Machine-learning estimates, not calculations

Crystal, Method, Remark, Result
hexagonal CuScO2 (11-20) covered by cubic BaO (100), estimated r²SCAN+rVV10, -, work of separation (WoS) 1.5 J m-2
orthorhombic KCuO2 (010) covered by tetragonal Ta3B2 (111), estimated r²SCAN+rVV10, this method failed a lab check: work of separation, work of separation (WoS) 4.3 J m-2
orthorhombic SrSn (010) covered by L12 ThRh3 (111), estimated r²SCAN+rVV10, -, work of separation (WoS) 2 J m-2
F-43m ZnSe(111)A on P63/m PrBr3(10-10), estimated r²SCAN+rVV10, -, work of separation (WoS) 0.3 J m-2
orthorhombic Rb2PtS2 (001) covered by cubic Cu3VS4 (100), estimated r²SCAN+rVV10, -, work of separation (WoS) 1.1 J m-2
half-Heusler LiZnP (110) covered by L21 Co2FeAl (110), estimated r²SCAN+rVV10, this method failed a lab check: work of separation, work of separation (WoS) 2.4 J m-2
cubic Mg2Ge (111) covered by cubic BN (110), estimated r²SCAN+rVV10, -, work of separation (WoS) 0.8 J m-2
hcp Er (10-11) covered by B2 HoMg (110), estimated r²SCAN+rVV10, -, work of separation (WoS) 2.1 J m-2
Fm-3m Al(100) on P63/mmc Ru(10-11), estimated r²SCAN+rVV10, -, work of separation (WoS) 4.8 J m-2
C49 ZrSi2 (010) covered by cubic Mo3Si (100), estimated r²SCAN+rVV10, -, work of separation (WoS) 4.1 J m-2
orthorhombic BaTiO3 (100) covered by hexagonal Mo2GaC (0001), estimated r²SCAN+rVV10, this method failed a lab check: work of separation, work of separation (WoS) 2.7 J m-2
perovskite KTaO3 (100) covered by fcc Pt (100), estimated r²SCAN+rVV10, this method failed a lab check: work of separation, work of separation (WoS) 0.6 J m-2
Fm-3m Pt(100) on P42/nmc HfO2(100), estimated r²SCAN+rVV10, this method failed a lab check: work of separation, work of separation (WoS) 1.5 J m-2
perovskite NdScO3 (100) covered by rhombohedral Ti2O3 (01-12), estimated r²SCAN+rVV10, this method failed a lab check: work of separation, work of separation (WoS) 1.9 J m-2
Hf (0001) on top of lithiophosphate-type Li3PO4 (010), estimated r²SCAN+rVV10, this method failed a lab check: a work of adhesion's change between two substrates, interfacial cleavage energy 0.8 J m-2
P-62m Pt2Ge(10-10) on Fd-3m YPt2(100), estimated r²SCAN+rVV10, -, work of separation (WoS) 3.6 J m-2
hexagonal InGaO3 (11-20) covered by cubic TiNiSn (100), estimated r²SCAN+rVV10, -, work of separation (WoS) 2.3 J m-2
α-Cr2O3 (0001) covered by tetragonal TaO2 (100), estimated r²SCAN+rVV10, this method failed a lab check: work of separation, work of separation (WoS) 0.9 J m-2
Pb (001) on top of rock salt-type KCl (001), estimated r²SCAN+rVV10, this method failed a lab check: a work of adhesion's change between two substrates, interfacial cleavage energy 0.2 J m-2
orthorhombic ZrGe2 (021) covered by fcc Cu (111), estimated r²SCAN+rVV10, -, work of separation (WoS) 2.3 J m-2
fluorite-type NiSi2 (111) covered by C40 NbGe2 (10-10), estimated r²SCAN+rVV10, -, work of separation (WoS) 2.4 J m-2
rhombohedral NaYS2 (10-14) covered by tetragonal MoSi2 (001), estimated r²SCAN+rVV10, this method failed a lab check: work of separation, work of separation (WoS) 0.7 J m-2
Im-3m Mo(110) on P-1 HfZrO4(001) [baddeleyite (001)], estimated r²SCAN+rVV10, this method failed a lab check: work of separation, work of separation (WoS) 2.2 J m-2
Pt (001) on top of Mo-terminated CuAl2-type Mo2B (001), estimated r²SCAN+rVV10, "this method has passed no lab check, and failed one on pairs that react", interfacial cleavage energy 6.2 J m-2